## MnTa3V8N6 (space group Cm), (110) surface
ML-r2SCAN meta-GGA results
specific surface energy: 2.65 J/m2

## MgSiTeO6 (space group P312), (10-10) surface
ML-r2SCAN+U+rVV10 results
specific surface energy: 1.64 J/m2

## CaLaZnSbO6 (space group P-3m1)
ML-r2SCAN meta-GGA results
electron effective mass m*: 0.43 mₑ

## PdKPSe4 (space group I4/mcm)
ML-r2SCAN+rVV10 results
electron effective mass m*: 0.53 mₑ